Neural-network predictions (not first-principles results).

[ML-r²SCAN] Sr2Bi2O5 (space group P21/c), (101) surface: valence band maximum below the vacuum level = 4.41 eV
[ML-r2SCAN with HSE06's shift] amorphous Ti77Zr23 oxide (remark: a learned potential made the glass; this method failed a lab check): estimated Tauc gap energy E_T = 4.08 eV
[ML-r²SCAN] TbSbTe4 (space group P-1), (001) surface: surface energy γ = 0.07 J/m²
[ML-r2SCAN+rVV10] K₂SHI (space group #11): electron effective mass m* = 0.40 m0
[ML-r2SCAN with HSE06's shift] amorphous As25Ge23Se52 (remark: a learned potential made the glass; this method failed a lab check): estimated Tauc gap energy E_T = 1.38 eV
[ML-r²SCAN] Al₄Ti₃Ta₂Ge₃C (space group #147): estimated energy band gap = 0.00 eV
[ML-r²SCAN] In₃Y₉C₂ (space group #164): ω_p = 1.99 eV
[ML-r2SCAN+rVV10] amorphous Se₀.₇₅As₀.₁₆Sb₀.₀₉ (remark: a learned potential made the glass): gravimetric density = 4.54 g cm⁻³
[ML-r²SCAN] crystalline ZrN on amorphous HfSiO4 (remark: a learned potential made the glass; this method failed a lab check): Φ_m,eff = 3.63 eV
[ML-HSE06] Zn₃Ta₄P₆O₂₄ (space group #2), (001) surface, from the bulk band edges: valence band maximum below the vacuum level = 5.12 eV
[ML-r2SCAN+rVV10 with HSE06 band edges] NiSi₂(110) [Fm3̄m] on Bi₂Se₃(0001) [R3̄m] (remark: this method failed a lab check): n-type Schottky barrier = -0.87 eV
[ML-r²SCAN] Sc2MoN (space group Pmm2): modulus of elasticity in shear = 71 GPa
[ML-r2SCAN and r2SCAN+rVV10] YAsS₄ (space group #2): total (electronic + ionic) dielectric constant = 8.5
[ML-r2SCAN+rVV10] AlCoS₃ (space group #160): B_0 = 56 GPa
[ML-r2SCAN+rVV10 with HSE06 band edges] K₂PdCl₄(201) [P4/mmm] covered by CdCl₂(0001) [R3̄m], lattice match 2: VBO (CdCl₂ − K₂PdCl₄) = -2.09 eV
[ML-HSE06] InCd₂FrSe₄ (space group #121), Vac_In center (remark: further charges may be stable): (1+/0) donor level above the valence band = 0.90 eV